1. orthorhombic AlInN₂(100) [wurtzite (11-20)]/α-Ge₃N₄(101̄0): ML-r2SCAN+rVV10 with HSE06 band edges valence band step from Ge₃N₄ to AlInN₂ 0.19 eV
2. glassy SiO₂-Y₂O₃-Na₂O (27.1 mol% Y₂O₃ and 11.8 mol% Na₂O, balance SiO₂): ML-HSE06 (remark: a learned potential made the glass) estimated band gap including tail states 5.52 eV
3. amorphous Mg0.7Ti0.3O1.3 on 4H-SiC: ML-r2SCAN with hybrid band edges (remark: a learned potential made the glass; this method failed a lab check) electron barrier height 0.10 eV
4. crystalline NbTaN₂/a-Al₂O₃ gate stack, interfacial oxygen 4.5 nm⁻²: ML-r2SCAN (remark: a learned potential made the glass; this method failed a lab check) effective work function 5.09 eV
5. AuAsO₄ [C2/c, no. 15], point defect C_As: ML-HSE06 (remark: further charges may be stable) trap level Et − Ev (-/0) 1.52 eV
6. Sr5V2O10 [P21/c], (100) surface: ML-r2SCAN+U ionization potential (IP) 4.48 eV
7. CsCuGe₂Se₇ [Cmcm, no. 63]: ML-r2SCAN+rVV10 effective mass of electrons 0.87 m_e
8. Cu₃Pd₂PtO₆ [C2/c, no. 15]: ML-r2SCAN estimated bandgap 0.17 eV
9. CaMoO₄(001)/Ta(110) interface: ML-r2SCAN+rVV10 with HSE06 band edges φBn 0.58 eV
10. SrIrTeS₆ [P312, no. 149]: ML-r2SCAN estimated bandgap 0.00 eV
11. orthorhombic CaZrO₃(100)/orthorhombic AlGaN₂(100) [wurtzite (11-20)]: ML-r2SCAN+rVV10 with HSE06 band edges valence band step from AlGaN₂ to CaZrO₃ -1.62 eV
12. CsSiAsTe [I4̄, no. 82]: ML-r2SCAN hole effective mass mh* 1.02 m_e